# Approximate values from a learned model for known or invented materials

When Zr4AsTe5 (11-20) (P3m1, no. 156) is calculated with ML-r2SCAN+rVV10, the surface energy σ is 0.92 J m⁻².
When Sn(PO4)F (110) (C2/c, no. 15) is calculated with ML-r²SCAN, the VBM depth below vacuum is 8.95 eV.
When FrSbSe2 (010) (P-1, no. 2) is calculated with an ML model of the study of adsorption in HSE06 (starting from r2SCAN+rVV10's structures), the E_ads of CO (HSE06) is -0.08 eV.
When a V(N)^0 center in Zn3InGaN4 (Pca21, no. 29) (N-rich limit) is calculated with ML-r²SCAN, the E_f is 0.71 eV.
We ran ML-r2SCAN+rVV10 with HSE06 band edges on hexagonal MoS2(0001) with a tetragonal TaNi2(110) overlayer (remark: this method failed a lab check) and found that its Φ_Bn is 0.60 eV.
When the cubic PdSb2(100)/orthorhombic FeAl3Si2(110) interface, lattice match 2 is calculated with ML-r2SCAN+rVV10 (remark: this method failed a lab check), the ideal work of separation (W_sep) is 1.73 J m⁻².
When a V(Ge)^0 center in MnFeGe (Pnma, no. 62) (Ge-rich limit) is calculated with ML-r²SCAN, the E_f is 2.02 eV.
When amorphous Si0.59Ti0.25Y0.16Ox is calculated with ML-r²SCAN (remark: a learned potential made the glass), the predicted band gap (tail states included) is 3.35 eV.